Estimated by a model fitted to DFT

Compound & Space group & Case & Theory & Remark & Result \\
\hline
cubic diamond (carbon) & - & manganese interstitial defect complexed with a substitutional scandium atom (Mn$_\text{i}$–Sc$_\text{C}$) & ML-DFT-HSE06 & shallow levels aren't counted & acceptor level (1-/0) above E$_{v}$ 5.01 eV \\
monoclinic zirconia & - & hafnium substituting for zirconium complexed with boron substituting for zirconium (Hf$_\text{Zr}$–B$_\text{Zr}$) & ML-estimated DFT-HSE06 & shallow levels aren't counted & triple acceptor level (3-/2-) above E$_{v}$ 5.18 eV \\
rutile germanium dioxide & - & oxygen vacancy defect complexed with cadmium substituting for germanium (v$_\text{O}$–Cd$_\text{Ge}$) & estimated DFT-HSE06 & shallow levels aren't counted & transition level (2-/0) above E$_{v}$ 3.28 eV \\
wurtzite beryllium oxide & P6$_{3}$mc & yttrium substituting for beryllium complexed with rhenium substituting for beryllium (Y$_\text{Be}$–Re$_\text{Be}$) & surrogate DFT-HSE06 & shallow levels aren't counted & donor level (0/1+) above E$_{v}$ 6.44 eV \\
ferroelectric orthorhombic hafnium oxide & - & beryllium interstitial defect complexed with lanthanum substituting for hafnium (Be$_\text{i}$–La$_\text{Hf}$) & ML-estimated DFT-HSE06 & shallow levels aren't counted & transition level (3-/1-) above E$_{v}$ 5.53 eV \\
α-quartz SiO2 & P3221 & Ga on Si's site next to Na on Si's site & ML-DFT-HSE06 & shallow levels aren't counted & donor level (0/1+) above E$_{v}$ 1.45 eV \\
zirconium silicate (ZrSiO$_{4}$) & I4$_{1}$/amd & fluorine interstitial defect complexed with selenium substituting for oxygen (F$_\text{i}$–Se$_\text{O}$) & ML-estimated DFT-HSE06 & shallow levels aren't counted & transition level (3+/4+) above E$_{v}$ 0.12 eV \\
gallium nitride (GaN) & - & fluorine interstitial defect complexed with carbon substituting for nitrogen (F$_\text{i}$–C$_\text{N}$) & ML-estimated DFT-HSE06 & shallow levels aren't counted & transition level (0/2+) above E$_{v}$ 0.92 eV \\
beta-silicon nitride & - & strontium substituting for silicon complexed with aluminum substituting for silicon (Sr$_\text{Si}$–Al$_\text{Si}$) & ML-estimated DFT-HSE06 & shallow levels aren't counted & acceptor level (1-/0) above E$_{v}$ 1.12 eV \\
rutile titanium dioxide & P4$_{2}$/mnm & manganese interstitial defect complexed with copper substituting for titanium (Mn$_\text{i}$–Cu$_\text{Ti}$) & surrogate DFT-HSE06 & shallow levels aren't counted & triple acceptor level (3-/2-) above E$_{v}$ 3.06 eV \\
2H-MoS2 & P63/mmc & P on Mo's site next to Y on Mo's site & ML-DFT-HSE06 & shallow levels aren't counted & triple acceptor level (3-/2-) above E$_{v}$ 1.17 eV \\
4H-SiC & P63mc & Ba on Si's site next to Sn on C's site & ML-estimated DFT-HSE06 & shallow levels aren't counted & double donor level (1+/2+) above E$_{v}$ 0.58 eV \\
α-Al2O3 & R-3c & Zn on Al's site next to interstitial N & ML-DFT-HSE06 & shallow levels aren't counted & acceptor level (1-/0) above E$_{v}$ 3.39 eV \\
hexagonal La2O3 & P-3m1 & Cl on O's site next to Sr on La's site & estimated DFT-HSE06 & shallow levels aren't counted & triple donor level (2+/3+) above E$_{v}$ 0.28 eV \\
IGZO (InGaZnO$_{4}$) & P2/m & selenium substituting for oxygen complexed with indium on the oxygen site (Se$_\text{O}$–In$_\text{O}$), an ordered alloy & estimated DFT-HSE06 & shallow levels aren't counted & transition level (3+/5+) above E$_{v}$ 0.93 eV \\
aluminum nitride (AlN) & - & nitrogen on the aluminum site complexed with manganese substituting for aluminum (N$_\text{Al}$–Mn$_\text{Al}$) & ML-predicted DFT-HSE06 & shallow levels aren't counted & donor level (0/1+) above E$_{v}$ 1.92 eV \\
hafnium silicate (HfSiO$_{4}$) & I4$_{1}$/amd & magnesium substituting for silicon complexed with arsenic substituting for silicon (Mg$_\text{Si}$–As$_\text{Si}$) & estimated DFT-HSE06 & shallow levels aren't counted & double donor level (1+/2+) above E$_{v}$ 0.42 eV \\
2H-tungsten diselenide & P6$_{3}$/mmc & scandium substituting for tungsten complexed with iron substituting for tungsten (Sc$_\text{W}$–Fe$_\text{W}$) & ML-DFT-HSE06 & shallow levels aren't counted & donor level (0/1+) above E$_{v}$ 0.09 eV \\
HfZrO4 & Pc & Fe on Zr's site next to Zn on Zr's site, an ordered alloy & surrogate DFT-HSE06 & shallow levels aren't counted & acceptor level (1-/0) above E$_{v}$ 1.12 eV \\
zinc oxide (ZnO) & - & tin substituting for zinc complexed with manganese substituting for zinc (Sn$_\text{Zn}$–Mn$_\text{Zn}$) & surrogate DFT-HSE06 & shallow levels aren't counted & double donor level (1+/2+) above E$_{v}$ 2.22 eV \\
ceria (CeO$_{2}$) & Fm-3m & cerium vacancy defect complexed with hafnium substituting for cerium (v$_\text{Ce}$–Hf$_\text{Ce}$) & estimated DFT-HSE06 & shallow levels aren't counted & double acceptor level (2-/1-) above E$_{v}$ 1.4 eV \\
cubic Sc2O3 & Ia-3 & In on Sc's site next to interstitial Cr & ML-estimated DFT-HSE06 & shallow levels aren't counted & double donor level (1+/2+) above E$_{v}$ 2.95 eV \\
silicon (Si) & - & vanadium interstitial defect complexed with a fluorine interstitial defect & ML-predicted DFT-HSE06 & shallow levels aren't counted & double donor level (1+/2+) above E$_{v}$ 0.05 eV \\
cubic yttrium oxide & Ia-3 & carbon interstitial defect complexed with silicon substituting for yttrium (C$_\text{i}$–Si$_\text{Y}$) & ML-predicted DFT-HSE06 & shallow levels aren't counted & transition level (1-/1+) above E$_{v}$ 3.55 eV \\